# A fitted model's guesses for known or invented materials

According to ML-DFT (r2SCAN), Er3O2H5 [Pnma] has a strongest infrared line wavenumber of 618 1/cm.
According to ML-DFT (r2SCAN), manganese magnesium titanium selenide (Mn$_{2}$MgTiSe$_{4}$) [I$\bar{4}$2m] has a strongest infrared line wavenumber of 248 1/cm.
At the ML-PBEsol+U level, NbN$_{2}$ (niobium dinitride) [P2$_{1}$/c] shows a strongest infrared line wavenumber of 652 1/cm.
At the ML-DFT (r2SCAN) level, Ba$_{5}$Si$_{2}$N$_{6}$ [C2/m] shows a strongest infrared line wavenumber of 694 1/cm.
According to ML-DFT (r2SCAN), NaAsAu$_{2}$F$_{12}$ [C2/c] has a strongest infrared line wavenumber of 600 1/cm.
According to ML-r²SCAN+rVV10 and r²SCAN, KSnCl$_{3}$ (potassium trichlorostannate) [Pnma] has a strongest infrared line wavenumber of 126 1/cm.
According to ML-DFT (r2SCAN), Be2GeSnAs4 [I-4] has a strongest infrared line wavenumber of 508 1/cm.
According to ML-DFT (r2SCAN), bismuth zirconium tantalum oxide (BiZrTaO$_{6}$) [P$\bar{3}$1c] has a strongest infrared line wavenumber of 229 1/cm.
According to ML-r²SCAN+U and HSE06, ZnFeGe(PO$_{4}$)$_{3}$ [R3c] has a strongest infrared line wavenumber of 994 1/cm.
At the ML-DFT (r2SCAN) level, CaAlSiH [P3m1] shows a strongest infrared line wavenumber of 1028 1/cm.
At the ML-r²SCAN+rVV10 and HSE06 level, C$_{14}$H$_{24}$Cl$_{12}$CaN$_{8}$Ta$_{6}$ [Fm$\bar{3}$m] shows a strongest infrared line wavenumber of 845 1/cm.
According to ML-r²SCAN and HSE06, TlHP$_{2}$O$_{6}$ [P$\bar{1}$] has a strongest infrared line wavenumber of 2214 1/cm.